Estimates, from a fitted model

# ML-estimated bandgap [eV]
Na0.9In5Cu0.1S8 | 2.1
Al1.98Ga0.02Ag2Te3O | 1.8
LaSmO3 | 5.2
Cs3Fe2Te2Cl17 | 2.0
SiAgSe4 (P21/c, #14) | 1.9
Er1.3Tm0.7SO2 | 4.4
Sb2S0.02Se2.98 | 1.1
La0.7Y0.025Lu0.225Eu0.05AlO3 | 5.9
Ag2PI3O11 | 3.2
Bi4CdTe7 | 0.26
Sr3AlMoN5 | 2.1
KSb0.85Sm0.15As2Se6 | 1.5
InFe3S2 | 0.64
PRu0.9Rh0.1S | 1.1
Ga1.91Sn0.09O3 | 4.9
Cs3Bi1.42Sb0.58Br9 | 2.4